| Formula | Symmetry | Theory | Young's modulus (Y) [GPa] |
|---|---|---|---|
| SiIrO4 | Pmma | ML-r2SCAN meta-GGA | 288 |
| Ca7LaB4Rh24 | Fm-3m | ML-GGA-PBEsol | 172 |
| SrSn2Mo4O13 | P21/m | ML-r2SCAN meta-GGA | 130 |
| Tl6Cl3S | C2/m | ML-r²SCAN+rVV10 | 17.8 |
| CaCdGe | F-43m | ML-r²SCAN+rVV10 | 82 |
| La6FRu | R-3 | ML-r2SCAN meta-GGA | 35.1 |
| ZnAgAsO3 | I-4 | ML-r2SCAN meta-GGA | 39.5 |
| Mg3RuRh2Sn3 | Cccm | ML-r2SCAN meta-GGA | 116 |